These calculated values have been blurred a little, so none is exact

- beta-Ga2O3, Be_Ga–C_O complex: approximate HSE06 binding energy E_b (energy cost of separating the pair) for (Be_Ga–C_O)[-] formed from Be_Ga[-] + C_O[0] -0.93 eV
- A-type La2O3, Sr_La–Y_La complex: approximate HSE06 binding energy E_b (energy cost of separating the pair) for (Sr_La–Y_La)[-] formed from Sr_La[-] + Y_La[0] -0.11 eV
- 4H-SiC in P63mc, Ge on Si's site next to a vacancy of C: approximate HSE06 binding energy E_b (energy cost of separating the pair) for neutral pair from neutral constituents 0.48 eV
- alpha-Al2O3 in R-3c, Hf on Al's site next to Si on Al's site: approximate HSE06 (remark: Hf_Al–Si_Al(-4) can rearrange into a lower defect; some electrons of Hf_Al–Si_Al(-4) may be the host's own; some electrons of Si_Al(-3) may be the host's own) binding energy E_b (energy cost of separating the pair) for (Hf_Al–Si_Al)[4-] formed from Hf_Al[-] + Si_Al[3-] 1.84 eV
- InGaZnO4 in P2/m, Mg_Zn–Si_Ga complex, ordered mixed crystal: approximate HSE06 binding energy E_b (energy cost of separating the pair) for neutral pair from neutral constituents 0.33 eV
- monoclinic HfO2 in P21/c, In_Hf–Sr_Hf complex: approximate HSE06 (remark: the host may rearrange around In_Hf–Sr_Hf(0); the host may rearrange around Sr_Hf(+1)) binding energy E_b (energy cost of separating the pair) for (In_Hf–Sr_Hf)[0] formed from In_Hf[-] + Sr_Hf[+] 0.87 eV
- h-BN in P63/mmc, Al on B's site next to Al on B's site: approximate HSE06 (remark: Al_B–Al_B(-1) has rearranged away from the named sites; some electrons of Al_B(-2) may be the host's own) binding energy E_b (energy cost of separating the pair) for E_F at the CBM 0.43 eV
- anatase TiO2 in I41/amd, N_O–N_O complex: approximate HSE06 (remark: N_O–N_O(+8) has rearranged away from the named sites; N_O–N_O(+8) may not be converged; a level of N_O–N_O may be missing) binding energy E_b (energy cost of separating the pair) for (N_O–N_O)[8+] formed from N_O[4+] + N_O[4+] 0.2 eV
- zinc-blende SiGe, V_Ge–O_i complex, ordered mixed crystal: approximate HSE06 (remark: v_Ge–O_i can rearrange into a lower defect; v_Ge(0) can rearrange into a lower defect) binding energy E_b (energy cost of separating the pair) for neutral pair from neutral constituents 2.79 eV
- wurtzite ZnO in P63mc, Li_Zn–Si_Zn complex: approximate HSE06 (remark: Li_Zn probably holds its hole too weakly here) binding energy E_b (energy cost of separating the pair) for E_F at midgap 1 eV
- diamond-cubic Ge in Fd-3m, Ga on Ge's site next to S on Ge's site: approximate HSE06 binding energy E_b (energy cost of separating the pair) for neutral pair from neutral constituents 0.97 eV
- bixbyite In2O3, Zn_In–H_i complex: approximate HSE06 binding energy E_b (energy cost of separating the pair) for E_F at the CBM 1.02 eV
- diamond cubic Si, F_i–F_i complex: approximate HSE06 binding energy E_b (energy cost of separating the pair) for (F_i–F_i)[2+] formed from F_i[+] + F_i[+] 0.1 eV
- HfZrO4 in Pc, Al_Hf–Ta_Hf complex, ordered mixed crystal: approximate HSE06 (remark: some electrons of Al_Hf–Ta_Hf(-4) may be the host's own; Al_Hf–Ta_Hf(-4) may not be converged; some electrons of Ta_Hf(-3) may be the host's own) binding energy E_b (energy cost of separating the pair) for (Al_Hf–Ta_Hf)[4-] formed from Al_Hf[-] + Ta_Hf[3-] -0.36 eV
- tungstenite (WS2) in P63/mmc, N_S–V_W complex: approximate HSE06 binding energy E_b (energy cost of separating the pair) for (N_S–V_W)[-] formed from N_S[-] + V_W[0] -0.1 eV
- monoclinic ZrO2, Sr_Zr–Sr_Zr complex: approximate HSE06 (remark: the host may rearrange around Sr_Zr–Sr_Zr(0); the host may rearrange around Sr_Zr(+2)) binding energy E_b (energy cost of separating the pair) for Fermi level at the host's own trapped hole's level 0.38 eV
- cubic Y2O3, F_O–V_O complex: approximate HSE06 binding energy E_b (energy cost of separating the pair) for (F_O–V_O)[3+] formed from F_O[+] + V_O[2+] -0.54 eV
- MgO in Fm-3m, F_O–Li_Mg complex: approximate HSE06 binding energy E_b (energy cost of separating the pair) for E_F at midgap 0.65 eV
- zircon-type HfSiO4, B_Si–F_O complex: approximate HSE06 (remark: the host may rearrange around F_O(-1)) binding energy E_b (energy cost of separating the pair) for E_F at the CBM -0.59 eV
- wurtzite GaN in P63mc, F_N–H_i complex: approximate HSE06 binding energy E_b (energy cost of separating the pair) for (F_N–H_i)[3+] formed from F_N[2+] + H_i[+] -0.73 eV
- rhombohedral perovskite LaAlO3, V_La–V_O complex: approximate HSE06 binding energy E_b (energy cost of separating the pair) for (V_La–V_O)[2-] formed from V_La[3-] + V_O[+] 0.02 eV
- cubic Sc2O3 in Ia-3, Si_Sc–Zr_Sc complex: approximate HSE06 binding energy E_b (energy cost of separating the pair) for neutral pair from neutral constituents 1.18 eV
- α-quartz GeO2 in P3121, Al on Ge's site next to F on O's site: approximate HSE06 (remark: Al_Ge–F_O(-2) is lower with its parts further apart) binding energy E_b (energy cost of separating the pair) for E_F at the CBM -0.95 eV
- zircon (ZrSiO4), N_O–Y_Zr complex: approximate HSE06 (remark: the host may rearrange around N_O–Y_Zr(+1)) binding energy E_b (energy cost of separating the pair) for (N_O–Y_Zr)[+] formed from N_O[2+] + Y_Zr[-] 0.87 eV